Properties predicted by machine learning for materials that may not exist

[ML-r2SCAN] Na2S3Zr [C2/m]: F_vib including zero-point energy at 100 K = 32.8 meV per atom
[ML-r2SCAN] P14Pt3 [P21/c]: F_vib including zero-point energy at 100 K = 51.3 meV per atom
[ML-r2SCAN+rVV10] Te6Y2Zn3 [R3]: F_vib including zero-point energy at 100 K = 13.2 meV per atom
[ML-r2SCAN] O47SeTe16 [C2]: F_vib including zero-point energy at 100 K = 74.1 meV per atom
[ML-r2SCAN] AlFe3Si2 [P4/mmm]: F_vib including zero-point energy at 100 K = 56.4 meV per atom
[ML-r2SCAN+U] Mo2NiO3Se3 [C222]: F_vib including zero-point energy at 100 K = 47.6 meV per atom
[ML-r2SCAN] Co2EuP2 [I4/mmm]: F_vib including zero-point energy at 100 K = 40.0 meV per atom
[ML-r2SCAN] C12H12N2O2S2 [P21/c]: F_vib including zero-point energy at 100 K = 200.8 meV per atom
[ML-r2SCAN] AgCaInSe3 [Cm]: F_vib including zero-point energy at 100 K = 14.4 meV per atom
[ML-r2SCAN+rVV10] Al2Mg2Te6Zn [P21]: F_vib including zero-point energy at 100 K = 22.2 meV per atom
[ML-r2SCAN] B3GaMgTi [P-3m1]: F_vib including zero-point energy at 100 K = 78.1 meV per atom
[ML-r2SCAN+rVV10] Ag2CuY6 [P21]: F_vib including zero-point energy at 100 K = 12.2 meV per atom
[ML-r2SCAN] Al4HgO7 [Pmn21]: F_vib including zero-point energy at 100 K = 82.4 meV per atom
[ML-r2SCAN+rVV10] Ce4Sb3 [P4/mmm]: F_vib including zero-point energy at 100 K = 10.7 meV per atom
[ML-r2SCAN] Br2Ca2Cu2O6Te [P21/c]: F_vib including zero-point energy at 100 K = 52.9 meV per atom
[ML-r2SCAN+rVV10] RbCd4As3 [P4/mmm]: F_vib including zero-point energy at 100 K = 8.8 meV per atom
[ML-r2SCAN] BaSr7Ga12Te2O24 [R-3m]: F_vib including zero-point energy at 100 K = 55.5 meV per atom
[ML-r2SCAN+rVV10] Br4Cl6GePm2Pt [P-1]: F_vib including zero-point energy at 100 K = 18.7 meV per atom
[ML-r2SCAN] Cu2GaLu [P63/mmc]: F_vib including zero-point energy at 100 K = 19.6 meV per atom
[ML-r2SCAN] LiO2Tb [P21/c]: F_vib including zero-point energy at 100 K = 60.6 meV per atom
[ML-r2SCAN+rVV10] AgAs13Se27Si3 [C2]: F_vib including zero-point energy at 100 K = 20.5 meV per atom
[ML-r2SCAN+U] O7VY3 [P212121]: F_vib including zero-point energy at 100 K = 63.0 meV per atom
[ML-r2SCAN] dissakisite-(La) (Al2CaHLaMgO13Si3): F_vib including zero-point energy at 100 K = 97.4 meV per atom
[ML-r2SCAN] distrontium copper trioxide (Sr2CuO3) [Immm]: F_vib including zero-point energy at 100 K = 47.0 meV per atom
[ML-r2SCAN+rVV10] F12PbSb2 [P-1]: F_vib including zero-point energy at 100 K = 50.5 meV per atom
[ML-r2SCAN] La2CoHfO6 [P21/c]: F_vib including zero-point energy at 100 K = 52.0 meV per atom
[ML-r2SCAN] In3Na2O8PdTl3 [P-1]: F_vib including zero-point energy at 100 K = 42.2 meV per atom
[ML-r2SCAN+U] CrErN4 [I41/a]: F_vib including zero-point energy at 100 K = 81.0 meV per atom
[ML-r2SCAN+rVV10] Au3Nd3Sb4 [I-43d]: F_vib including zero-point energy at 100 K = 11.2 meV per atom
[ML-r2SCAN+U] FeLiO4Sb [Pnma]: F_vib including zero-point energy at 100 K = 64.3 meV per atom
[ML-r2SCAN] CuLuPd2 [Fm-3m]: F_vib including zero-point energy at 100 K = 14.4 meV per atom
[ML-r2SCAN+U] Ce2O4SiTe [Pbcm]: F_vib including zero-point energy at 100 K = 59.8 meV per atom